These calculated values have been blurred a little, so none is exact

* ferroelectric orthorhombic HfO2, one Si atom in place of a host Hf atom adjacent to an interstitial O atom: approximate HSE06 binding energy associated with Si_Hf(+1) + O_i(0) → Si_Hf–O_i(+1) 1.51 eV
* 4H-SiC, Si_C-Ti_Si pair: approximate HSE06 binding energy (positive if they attract) (Si_C(+1) + Ti_Si(0) → Si_C–Ti_Si(+1)) 0.83 eV